Estimates from a network trained on simulations for known or invented materials:

ML-DFT (r2SCAN) run on Ca2ZrS4 (space group Pbam) finished: hole mass = 0.85 m_e
ML-r2SCAN+U run on Li3Sc2CrO6 (space group C2/m) finished: hole mass = 8.9 m_e
ML-DFT (r2SCAN) run on CsCu2VSe4 (space group Ama2) finished: hole mass = 1.31 m_e
ML-DFT (r2SCAN) run on Na2LaInSe4 (space group Imma) finished: hole mass = 1.16 m_e